Wherever a method is named below, the value is a machine-learned estimate of what it would give, not a calculation or measurement. Some random noise has been added.

With the ML-estimated HSE06 functional, the neutral complex binding energy for a single O vacancy adjacent to substitutional P on the O site in Hf0.5Zr0.5O2 in hafnia's polar orthorhombic form, with Hf and Zr in alternate (001) planes works out to about 3.0 eV.
Note on a complex of Sb at a site normally held by O and In at a site normally held by Sn at nearest-neighbour separation in litharge-type SnO: neutral binding energy (referenced to the two isolated neutral defects, positive if pairing is favoured) with ML-estimated HSE06 is 0.42 eV.
Our ML-estimated HSE06 estimate of the neutral-pair binding energy (positive when the pair is more stable than its separate neutral parts) for a defect pair in SrTiO3 (I4/mcm) with a single Sc interstitial next to the F_O substitutional defect is -0.5 eV.
Q: What is the ML-estimated HSE06 pair binding energy (energy of the isolated neutral defects minus that of the neutral pair) for one Sc atom in an interstitial position next to interstitial vanadium in polar orthorhombic HfO2? A: about 0.7 eV.
The ML-estimated HSE06 functional places the pair binding energy (energy of the isolated neutral defects minus that of the neutral pair) for a single La atom replacing In next to the Sb_In substitutional defect in crystalline InGaZnO4, with Ga and Zn ordered in rows at 0.85 eV.
Turning to the first-neighbour pair formed by the Sn-on-Ca substitution and vanadium occupying one Ca site in fluorite CaF2, the ML-estimated HSE06 binding energy (drop in energy from two distant neutral defects to one neutral pair) amounts to 1.3 eV.
